Values estimated by a neural network for materials that may not exist (not simulated directly)

a-IGO (Ga:In = 59:41)
functional: ML-r2SCAN+rVV10
remark: a learned potential made the glass
energy of formation: -1.9 eV atom⁻¹

AlAsSb (Sb content 31.25%)/MgS, (001) orientation, at the in-plane lattice constant of InP
functional: ML-HSE06 + SOC
remark: this method failed a lab check
conduction band offset Ec(MgS) − Ec(AlAs0.6875Sb0.3125): 0.2 eV

Sc4N2Te2S in C2/m, at 300 K
functional: ML-r2SCAN+rVV10
κL (isotopically pure): 6 W m-1 K-1

CaNi4Zn2 in I4/mcm, (101) surface
functional: ML-r2SCAN
E_vac − EF: 3.7 eV

film of CuAl on InGaP2(001)
functional: ML-r2SCAN
γ_int: 0.8 J/m²

trigonal Ag7KSe8O4 in No. 143
functional: ML-r2SCAN+rVV10
compression modulus: 33 GPa

BiYO3/LaScO3, (001) orientation, at the in-plane lattice constant of Sr0.5Pb0.5HfO3
functional: an ML model of a dielectric-dependent hybrid + SOC
remark: this method failed a lab check
conduction band offset Ec(LaScO3) − Ec(BiYO3): 1.5 eV

SrCa2Br3F3 in Pm
functional: ML-r2SCAN
high-frequency dielectric constant ε∞ (r2SCAN): 2.9